Surrogate-model predictions

When a Pm-3m PrMg(100)/Fd-3m Si(100) junction is calculated with ML-estimated r2SCAN+rVV10 (remark: this method failed a lab check: work of separation), the work of separation is 3.64 J/m^2.
We ran ML-estimated r2SCAN+rVV10 on the Ir(001)/FeSi-structured RhSi(001) interface (remark: this method has passed no lab check, and failed one on pairs that react) and found that its work of separation is 4.16 J/m^2.
We ran ML-estimated r2SCAN+rVV10 on Im-3m Na(110) on F-43m BN(110) (remark: this method failed a lab check: work of separation) and found that its work of separation is 0.99 J/m^2.
When Pn-3m SiC2N4(100) on Fm-3m Li3Sb(100) is calculated with ML-estimated r2SCAN+rVV10, the work of separation is 1.54 J/m^2.
We ran ML-estimated r2SCAN+rVV10 on Li(110) on GeO2(0001) (quartz structure) (remark: this method failed a lab check: a work of adhesion's change between two substrates) and found that its work of separation is 2.35 J/m^2.
We ran ML-estimated r2SCAN+rVV10 on a P6_3/mmc V2GaC(10-10)/Immm Sr2PdO3(001) junction (remark: this method failed a lab check: work of separation) and found that its work of separation is 1 J/m^2.
We ran ML-estimated r2SCAN+rVV10 on a 4H SiC(11-20)/Pcca BiGaO3(001) junction and found that its work of separation is 2.1 J/m^2.
We ran ML-estimated r2SCAN+rVV10 on a Fm-3m Co(111)/P6_3/mcm Sc5Si3(0001) junction and found that its work of separation is 3.41 J/m^2.
When a Fm-3m TaN(100)/I4/mmm La2BiO2(101) junction is calculated with ML-estimated r2SCAN+rVV10, the work of separation is 1.29 J/m^2.
We ran ML-estimated r2SCAN+rVV10 on an I4_1md NbP(103)/Cmmm Ta5B6(010) junction and found that its work of separation is 3.86 J/m^2.
We ran ML-estimated r2SCAN+rVV10 on a P6_3/mmc NiAs(10-10)/I4/mmm Pt2Si(101) junction and found that its work of separation is 1.74 J/m^2.
We ran ML-estimated r2SCAN+rVV10 on an Ima2 Ba2In2O5(100)/I4/mmm Cs2HgO2(001) junction and found that its work of separation is 0.81 J/m^2.
We ran ML-estimated r2SCAN+rVV10 on P63/mmc Zr2InN(0001) on Fm-3m LaH2(111) and found that its work of separation is 1.91 J/m^2.
We ran ML-estimated r2SCAN+rVV10 on Pnma Cr3C(010) on Pnma GdGaO3(110) (remark: this method failed a lab check: work of separation) and found that its work of separation is 3.37 J/m^2.
We ran ML-estimated r2SCAN+rVV10 on a Fm-3m Co2MnGa(100)/Pm-3m HfIr3(111) junction and found that its work of separation is 5.35 J/m^2.
We ran ML-estimated r2SCAN+rVV10 on a P4_2/mnm CrO2(100)/Fm-3m PbS(110) junction (remark: this method failed a lab check: work of separation) and found that its work of separation is 1.12 J/m^2.
When a Fd-3m NdMg2(111)/P2_1/m Pt6Si5(001) junction is calculated with ML-estimated r2SCAN+rVV10, the work of separation is 3.49 J/m^2.
When a P3_112 V6C5(0001)/P-6m2 MoP(0001) junction is calculated with ML-estimated r2SCAN+rVV10, the work of separation is 6.26 J/m^2.
When a P4/mmm CoPt(100)/R-3 La4Ti3O12(0001) junction is calculated with ML-estimated r2SCAN+rVV10 (remark: this method failed a lab check: work of separation), the work of separation is 1.39 J/m^2.
We ran ML-estimated r2SCAN+rVV10 on an Im-3m Cs(110)/I4_1md TaAs(101) junction and found that its work of separation is 1.28 J/m^2.
When P-4m2 CdZnTe2(100) [zincblende (110)] on P4/nmm LaCuOSe(100) is calculated with ML-estimated r2SCAN+rVV10, the work of separation is 0.52 J/m^2.
When a P-3m1 HfS2(0001)/R-3m RbPrSe2(0001) junction is calculated with ML-estimated r2SCAN+rVV10, the work of separation is 0.32 J/m^2.
We ran ML-estimated r2SCAN+rVV10 on an I4/mmm In(110)/Pnnm CrB4(101) junction and found that its work of separation is 1.77 J/m^2.
We ran ML-estimated r2SCAN+rVV10 on Pm-3m TmIn3(100) on Pnna GeAsSe(001) (remark: this method failed a lab check: work of separation) and found that its work of separation is 1.04 J/m^2.
When the Tl(0001)/wolframite-structured InTaO4(−111) interface is calculated with ML-estimated r2SCAN+rVV10 (remark: this method failed a lab check: a work of adhesion's change between two substrates), the work of separation is 0.59 J/m^2.
We ran ML-estimated r2SCAN+rVV10 on a Pnma Ni2Si(001)/Pm-3m VTc(100) junction and found that its work of separation is 5 J/m^2.
When P63/mmc Sr(10-10) on Fm-3m Co(111) is calculated with ML-estimated r2SCAN+rVV10, the work of separation is 2.22 J/m^2.
When a Pm-3m RuAl(110)/Pnma Fe3C(110) junction is calculated with ML-estimated r2SCAN+rVV10, the work of separation is 3.91 J/m^2.
We ran ML-estimated r2SCAN+rVV10 on a Pm-3n Nb3Pt(110)/Pnnm Zr2Se(100) junction and found that its work of separation is 2.71 J/m^2.
When P42/mnm IrO2(100) on P-4m2 AlGaAs2(112) [zincblende (110)] is calculated with ML-estimated r2SCAN+rVV10 (remark: this method failed a lab check: work of separation), the work of separation is 2.11 J/m^2.
When a P6_422 TaSi2(0001)/Pmc2_1 ScAlN2(010) [wurtzite (10-10)] junction is calculated with ML-estimated r2SCAN+rVV10 (remark: this method failed a lab check: work of separation), the work of separation is 2.4 J/m^2.
When a P4/mmm Ba2Nb5O9(001)/P-3m1 Ge2As2Te5(0001) junction is calculated with ML-estimated r2SCAN+rVV10 (remark: this method failed a lab check: work of separation), the work of separation is 0.93 J/m^2.